Surrogate-model predictions

Crystal  Functional  Remark  Result
film of Cr5B3 (001) on CaO (100)  estimated r2SCAN+rVV10  this method failed a lab check: work of separation  work of separation per unit area 1.36 J m⁻²
film of Ru (0001) on TaB (010)  estimated r2SCAN+rVV10  -  work of separation per unit area 6.04 J m⁻²
film of rhombohedral BaTiO3 (11-20) on CuAlSe2 (103)  estimated r2SCAN+rVV10  -  work of separation per unit area 0.72 J m⁻²
film of Ti2O (10-10) on Cd (10-11)  estimated r2SCAN+rVV10  -  work of separation per unit area 2.99 J m⁻²
film of SnSe (100) [Pnma] on Tl2O (0001)  estimated r2SCAN+rVV10  -  work of separation per unit area 0.43 J m⁻²
film of PdTe2 (0001) on Ga (111)  estimated r2SCAN+rVV10  -  work of separation per unit area 1.04 J m⁻²
P63/mmc Ti2AlC(0001) on Pm-3m ScPt(111)  estimated r2SCAN+rVV10  -  work of separation per unit area 3.73 J m⁻²
P21/m ZrTe3(10-1) on I-42d ZnSnP2(110)  estimated r2SCAN+rVV10  this method failed a lab check: work of separation  work of separation per unit area 0.72 J m⁻²
film of Ti5Te4 (110) on SrH2 (100)  estimated r2SCAN+rVV10  this method failed a lab check: work of separation  work of separation per unit area 0.97 J m⁻²
Pt (001) deposited on C-terminated WC (0001)  estimated r2SCAN+rVV10  this method has passed no lab check, and failed one on pairs that react  interface separation energy 4.93 J m⁻²
Fddd TiGe2(010) on P-3m1 Ni2In3(0001)  estimated r2SCAN+rVV10  -  work of separation per unit area 1.86 J m⁻²
film of HgCdTe2 (001) [zincblende (100)] on Ag2O (100)  estimated r2SCAN+rVV10  -  work of separation per unit area 1.13 J m⁻²
Au (001) deposited on quartz-structured SiO2 (0001)  estimated r2SCAN+rVV10  this method failed a lab check: a work of adhesion's change between two substrates  interface separation energy 0.35 J m⁻²
Fd-3m La2Sn2O7(100) on I41/a CaWO4(001)  estimated r2SCAN+rVV10  -  work of separation per unit area 1.22 J m⁻²
film of CaWO4 (001) on Cs2TeBr6 (100)  estimated r2SCAN+rVV10  -  work of separation per unit area 0.24 J m⁻²
film of IrSi (101) on LiI (100)  estimated r2SCAN+rVV10  this method failed a lab check: work of separation  work of separation per unit area 0.41 J m⁻²
W (110) deposited on MgB-terminated MgB2 (10−14)  estimated r2SCAN+rVV10  this method has passed no lab check, and failed one on pairs that react  interface separation energy 3.38 J m⁻²
film of Ir3Ge7 (110) on BaPbO3 (121)  estimated r2SCAN+rVV10  this method failed a lab check: work of separation  work of separation per unit area 2.32 J m⁻²
film of Nb2GaC (0001) on HfC (100)  estimated r2SCAN+rVV10  -  work of separation per unit area 3.58 J m⁻²
film of Cr5B3 (001) on LaTaO4 (011)  estimated r2SCAN+rVV10  this method failed a lab check: work of separation  work of separation per unit area 1.78 J m⁻²
film of La10Si8O3 (10-10) on Mo2GaC (0001)  estimated r2SCAN+rVV10  -  work of separation per unit area 3.37 J m⁻²
film of Co2Al9 (001) on RbF (100)  estimated r2SCAN+rVV10  this method failed a lab check: work of separation  work of separation per unit area 0.57 J m⁻²
film of NiMnSb (100) on HfSe3 (001)  estimated r2SCAN+rVV10  this method failed a lab check: work of separation  work of separation per unit area 1.38 J m⁻²
P63/mmc Hf(10-11) on C2/c LaNbO4(010)  estimated r2SCAN+rVV10  this method failed a lab check: work of separation  work of separation per unit area 1.91 J m⁻²
film of Zr (10-11) on CaZrO3 (001)  estimated r2SCAN+rVV10  this method failed a lab check: work of separation  work of separation per unit area 2.16 J m⁻²
film of Ru2Si (001) on Cu3Al (001)  estimated r2SCAN+rVV10  -  work of separation per unit area 3.96 J m⁻²
film of CaPtO3 (010) on SnO2 (100)  estimated r2SCAN+rVV10  -  work of separation per unit area 1.6 J m⁻²
Pm-3m Ti3AlN(110) on I41/amd Mo2N(001)  estimated r2SCAN+rVV10  -  work of separation per unit area 4.75 J m⁻²
film of Hf3Si2 (100) on Ge (100)  estimated r2SCAN+rVV10  this method failed a lab check: work of separation  work of separation per unit area 2.81 J m⁻²
film of Nb2AlC (0001) on GaAs (111)B  estimated r2SCAN+rVV10  this method failed a lab check: work of separation  work of separation per unit area 3.64 J m⁻²
Fd-3m YRh2(111) on Cmcm TaB(111)  estimated r2SCAN+rVV10  -  work of separation per unit area 3.79 J m⁻²
film of Ir (110) on Fe (111)  estimated r2SCAN+rVV10  -  work of separation per unit area 4.93 J m⁻²